Machine-learning estimates, not calculations

estimated r2SCAN+rVV10 run on Pnma Sr2Ge(100) on R-3c ScBO3(10-11) finished: work of separation per unit area = 1 J/m2
estimated r2SCAN+rVV10 run on bcc Cr(110) on top of orthorhombic BaH2(100) (remark: this method failed a lab check: work of separation) finished: work of separation per unit area = 1.53 J/m2
estimated r2SCAN+rVV10 run on cubic ScB12(110) on top of cubic CeO2(110) (remark: this method failed a lab check: work of separation) finished: work of separation per unit area = 2.73 J/m2
estimated r2SCAN+rVV10 run on cubic CdSe(100) on top of cubic NbRuSb(100) finished: work of separation per unit area = 1.68 J/m2
estimated r2SCAN+rVV10 run on Fm-3m Au(110) on P63/mmc Zr(10-10) finished: work of separation per unit area = 3.84 J/m2
estimated r2SCAN+rVV10 run on P21/m HfS3(001) on C2/c BiVO4(010) finished: work of separation per unit area = 0.28 J/m2
estimated r2SCAN+rVV10 run on perovskite LaRhO3(001) on top of orthorhombic CaZrO3(001) finished: work of separation per unit area = 3.18 J/m2
estimated r2SCAN+rVV10 run on Fm-3m Co(111) on P21/m Pt6Si5(001) finished: work of separation per unit area = 4.2 J/m2